formula	symmetry	functional	birefringence δ
Y3PO7	C2221	ML-r2SCAN meta-GGA	0.026
Cu2O(SeO4)	C2/m	ML-r2SCAN and HSE06	0.124
K3Ba2MgNiTeO10	R-3m	ML-HSE06 hybrid DFT	0.138
Ca3HfO4	C2/m	ML-HSE06, of the electrons alone, at long wavelengths	0.226
LaZnInSO7	P-1	ML-r2SCANh, of the electrons alone, at long wavelengths	0.051
Ca3GeF8	Cm	ML-HSE06 hybrid DFT	0.025
TiTh3O8	P-1	ML-HSE06 hybrid DFT	0.050
Cs4BiSb3	P21	ML-r2SCAN and r2SCAN+rVV10	0.696
paraelectric hexagonal YGaO3	-	ML-r2SCAN, of the electrons alone, at long wavelengths	0.024
MgSiSbP	I212121	ML-HSE06 hybrid DFT	0.086
EuGa2Te4	Cccm	ML-r2SCAN+rVV10 and HSE06	0.319
Sr5As2S2	P21/c	ML-r2SCAN meta-GGA	0.072
Ga2Ge2O7	Fd-3m	ML-r2SCAN meta-GGA	0.000
yttrium aluminium garnet (Y3Al5O12)	Ia-3d	ML-r2SCAN meta-GGA	0.000
MgBe2Ga3Ge3N9	P-1	ML-r2SCAN, of the electrons alone, at long wavelengths	0.043
SrMnPBr	P4/nmm	ML-r2SCAN and HSE06	0.306
BiRhF6	R-3	ML-HSE06 hybrid DFT	0.049
AlVSe3S	P1	ML-r2SCAN and r2SCAN+rVV10	0.664
ScF5	C2/c	ML-HSE06 hybrid DFT	0.292
Na5As5Se6S4	Fd-3m	ML-r2SCAN, of the electrons alone, at long wavelengths	0.019
CaFeB4H16	P-4n2	ML-r2SCAN and HSE06	0.018
MnZrO3	Pnma	ML-r2SCAN+U and HSE06	0.034
NdMnNi2O5	Amm2	ML-r2SCAN+U and HSE06	0.155
CsHoSiS4	P212121	ML-r2SCAN and r2SCAN+rVV10	0.207